Approximate values: calculated results with some random noise added.

With exchange and correlation described by approximate r2SCAN meta-GGA, the Em (3D, upper bound) for Ru migration by the vacancy mechanism in TaN (P-6m2, WC-type, on Ta's site, paired with a vacancy of Ta) (remark: 2 of the search's elastic bands or relaxations gave no result, which could hide a lower path) is about 4.85 eV.
Checked the approximate r2SCAN meta-GGA Em (3D, upper bound) for diffusion of the Pd_Ti-V_Ti complex in hexagonal titanium (Ti) (P6_3/mmc, hcp) and got 0.93 eV.
We consider Si migration by the interstitial mechanism in YOF (R-3m, rhombohedral, charge 0) (remark: In r2SCAN a form with the displaced host atom further from the guest, or the host further rearranged, lies up to 0.4 eV below the lowest compact form; In r2SCAN the search met a form with two or more host atoms on other elements' sites, 1.7 eV under the path's top), for which the approximate r2SCAN meta-GGA Em (3D, upper bound) is 0.90 eV.
If approximate r2SCAN meta-GGA is used for Ta migration by the interstitial mechanism in SnO2 (P42/mnm, rutile, charge +5) (remark: r2SCAN's barrier changed by -0.42 eV from the smaller supercell to the larger, so it may not be converged in the cell's size; The lowest form's or the saddle's largest moves, in the smaller cell and then in HSE06, add up to over 0.8 Å, so HSE06's value is less sure), the resulting Em in the (0 0 1) plane (upper bound) is 1.4 eV.
